Calculated results with some random noise added

## Si-I, Vac_Si defect
approximate HSE06 results
charge-state transition level (+/2+) referenced to the VBM: -0.42 eV